Within ML-DFT (r2SCAN), the (100) facet of orthorhombic V₄Co₂C₃Se₆ (Cmcm) is found to have a work function of 5.3 eV.

The (010) surface of LaNbSn2 (Amm2) was studied in ML-DFT (r2SCAN), where its work function equals 3.6 eV.

The (201̄) facet of monoclinic Sb₃Te₂S₂ (C2/m) was studied in ML-r2SCAN+rVV10, where its work function equals 4.2 eV.

The (001) facet of monoclinic BaB₃C₂P (C2/c) was studied in ML-DFT (r2SCAN), where its work function equals 1.9 eV.